Machine-learning estimates, not calculations

{"compound": "Pnma NiSi(111) on Cmcm CaAg(001)", "method": "ML-r²SCAN+rVV10", "work of separation [J/m²]": 2.34}
{"compound": "NbSe2(0001)/BaSi2O5(100)", "method": "ML-r²SCAN+rVV10", "remark": "this method failed a lab check: work of separation", "work of separation [J/m²]": 0.3}
{"compound": "SrS2(001)/Tl2O(0001)", "method": "ML-r²SCAN+rVV10", "work of separation [J/m²]": 0.29}
{"compound": "Pm-3m Cu3Au(100) on Fm-3m Co2FeGa(100)", "method": "ML-r²SCAN+rVV10", "work of separation [J/m²]": 3.56}
{"compound": "Ag(111)/InP(110)", "method": "ML-r²SCAN+rVV10", "remark": "this method failed a lab check: work of separation", "work of separation [J/m²]": 1.21}
{"compound": "VIr3(110)/Zr2Se(100)", "method": "ML-r²SCAN+rVV10", "work of separation [J/m²]": 3.79}
{"compound": "NaBr(100)/Ag2BaGeS4(110)", "method": "ML-r²SCAN+rVV10", "work of separation [J/m²]": 0.37}
{"compound": "RuAl(111)/cubic GeTe(111)", "method": "ML-r²SCAN+rVV10", "remark": "this method failed a lab check: work of separation", "work of separation [J/m²]": 3.34}
{"compound": "Cmcm TiSi2(001) on Pnma CaH2(100)", "method": "ML-r²SCAN+rVV10", "remark": "this method failed a lab check: work of separation", "work of separation [J/m²]": 1.51}
{"compound": "Cu3Au(111)/rock salt-structured BaO(110) interface", "method": "ML-r²SCAN+rVV10", "remark": "this method failed a lab check: a work of adhesion's change between two substrates", "work of separation [J/m²]": 1.13}
{"compound": "cubic TaN(100)/RbLaS2(10-14)", "method": "ML-r²SCAN+rVV10", "remark": "this method failed a lab check: work of separation", "work of separation [J/m²]": 0.86}
{"compound": "Pnma Cr3C2(001) on I4/mmm Li2CN2(101)", "method": "ML-r²SCAN+rVV10", "remark": "this method failed a lab check: work of separation", "work of separation [J/m²]": 0.73}
{"compound": "LuS(100)/CoSi2(111)", "method": "ML-r²SCAN+rVV10", "work of separation [J/m²]": 1.99}
{"compound": "LaSn3(111)/CdBr2(0001) [4H polytype]", "method": "ML-r²SCAN+rVV10", "remark": "this method failed a lab check: work of separation", "work of separation [J/m²]": 0.39}
{"compound": "Pm-3m ThRh3(100) on I4/mcm Hf2Si(101)", "method": "ML-r²SCAN+rVV10", "work of separation [J/m²]": 5.44}
{"compound": "Pm-3m SrMg(100) on Pm-3m Fe4N(100)", "method": "ML-r²SCAN+rVV10", "work of separation [J/m²]": 2.51}
{"compound": "Hf3Ge2(110)/SrF2(111)", "method": "ML-r²SCAN+rVV10", "remark": "this method failed a lab check: work of separation", "work of separation [J/m²]": 0.98}
{"compound": "FePt(001)/NaTmS2(10-14)", "method": "ML-r²SCAN+rVV10", "remark": "this method failed a lab check: work of separation", "work of separation [J/m²]": 2.27}
{"compound": "Pm-3m YPd3(111) on Fm-3m Na2Se(111)", "method": "ML-r²SCAN+rVV10", "remark": "this method failed a lab check: work of separation", "work of separation [J/m²]": 0.75}
{"compound": "AlN(11-20)/TlCl(110)", "method": "ML-r²SCAN+rVV10", "work of separation [J/m²]": 0.64}
{"compound": "Ti6O(10-10)/CrB(021)", "method": "ML-r²SCAN+rVV10", "work of separation [J/m²]": 6.27}
{"compound": "Fm-3m LiI(100) on P3121 Te(10-10)", "method": "ML-r²SCAN+rVV10", "work of separation [J/m²]": 0.21}
{"compound": "CuPd(110)/calcite-structured MgCO3(10−14) interface", "method": "ML-r²SCAN+rVV10", "remark": "this method failed a lab check: a work of adhesion's change between two substrates", "work of separation [J/m²]": 0.59}
{"compound": "YbIn(110)/cubic ZnS(110)", "method": "ML-r²SCAN+rVV10", "remark": "this method failed a lab check: work of separation", "work of separation [J/m²]": 1.41}
{"compound": "Li3N(10-10)/Sm2O2S(01-11)", "method": "ML-r²SCAN+rVV10", "work of separation [J/m²]": 0.91}
{"compound": "Ti3Al(0001)/SnS2(0001)", "method": "ML-r²SCAN+rVV10", "remark": "this method failed a lab check: work of separation", "work of separation [J/m²]": 3.21}
{"compound": "Mo3B2(201)/DyH2(110)", "method": "ML-r²SCAN+rVV10", "work of separation [J/m²]": 2.42}
{"compound": "V(110) on Zr-ended CaZrO3(010) (orthorhombic perovskite structure)", "method": "ML-r²SCAN+rVV10", "remark": "this method failed a lab check: a work of adhesion's change between two substrates", "work of separation [J/m²]": 2.24}
{"compound": "Cd(0001)/PtGe(001)", "method": "ML-r²SCAN+rVV10", "work of separation [J/m²]": 1.47}
{"compound": "B6As(10-11)/monoclinic HfZrO4(001) [ferroelectric hafnia (100)]", "method": "ML-r²SCAN+rVV10", "work of separation [J/m²]": 2.26}
{"compound": "YNiBi(110)/CdO(100)", "method": "ML-r²SCAN+rVV10", "work of separation [J/m²]": 1.68}
{"compound": "LiBr(100)/NdScO3(100)", "method": "ML-r²SCAN+rVV10", "work of separation [J/m²]": 0.67}